Surrogate-model predictions

Compound; Symmetry; Case; Theory; Result
diamond cubic Si; Fd-3m; Te_Si substitutional defect in the first coordination shell of an extra Mn atom between lattice sites; ML-estimated HSE06; binding energy (positive if they attract) (Te_Si(+1) + Mn_i(+1) → Te_Si–Mn_i(+2)) 0.26 eV
monoclinic HfO2; -; nearest-neighbour configuration of Sn occupying one Hf site and the N interstitial; ML-HSE06; fixed-charge binding energy (q = -1) 0.22 eV
3C-SiC; F-43m; O on C's site next to interstitial Cu; surrogate HSE06; binding energy when E_F lies at the conduction band's bottom 1.89 eV
wurtzite AlN; -; iron atom occupying an aluminum site next to substitutional zinc on the aluminum sublattice; estimated HSE06; equilibrium binding energy at the conduction band's bottom -0.49 eV
monoclinic ZrO2; -; As_O substitution paired with a N atom occupying an O site; estimated HSE06; binding energy (positive if they attract) (As_O(+2) + N_O(-1) → As_O–N_O(+1)) 1.84 eV
bixbyite In2O3; -; interstitial H in the first coordination shell of Al substituting for In; ML-HSE06; binding energy of the +1 complex 0.23 eV
wurtzite ZnO; -; Hf on Zn's site next to Si on Zn's site; ML-HSE06; binding energy with the Fermi level at mid-gap -1.67 eV
α-quartz GeO2; P3121; Cr interstitial next to interstitial Li; ML-estimated HSE06; neutral binding energy 1.54 eV
rutile SnO2; -; Al at a Sn site paired with a Cl atom occupying an O site; ML-estimated HSE06; binding energy for E_F pinned at mid-gap 1.1 eV
sapphire (Al2O3); -; Mo_Al substitution beside Ba in place of one Al atom; ML-estimated HSE06; binding energy (positive if they attract) (Ba_Al(-1) + Mo_Al(+3) → Ba_Al–Mo_Al(+2)) 1.8 eV
Hf0.5Zr0.5O2 in hafnia's polar orthorhombic form, with Hf and Zr in alternate (001) planes; -; Ca at a site normally held by Zr in the first coordination shell of La occupying one Hf site; ML-predicted HSE06; binding energy for Ca_Zr(0) + La_Hf(+2) → Ca_Zr–La_Hf(+2) 0.69 eV
α-quartz SiO2; -; arsenic in place of one silicon atom next to substitutional antimony on the silicon sublattice; surrogate HSE06; binding energy (Fermi level at the valence band's top) -0.92 eV
β-Ga2O3; C2/m; substitutional Hf on the Ga site and P substituting for O side by side; ML-estimated HSE06; energy gain upon Hf_Ga(+1) + P_O(+1) → Hf_Ga–P_O(+2) -0.65 eV